A fitted model's guesses for known or invented materials:

With ML-HSE06, we obtain for triclinic Sr₂WO₄S (P1̄) an electronic dielectric constant of 3.79.
With ML-r2SCAN and r2SCAN+rVV10, we obtain for monoclinic N₂S₃Cl (C2/m) an electronic dielectric constant of 4.58.